ML estimates for real and hypothetical materials (not simulated directly):

1. 1L HfS2/Pb(111) interface: ML-r2SCAN+rVV10 with HSE06 band edges (remark: this method failed a lab check) n-type Schottky barrier height 0.25 eV
2. 1L Sb2Te3/Re(0001) interface: ML-r2SCAN+rVV10 with HSE06 band edges (remark: this method failed a lab check) n-type Schottky barrier height -0.36 eV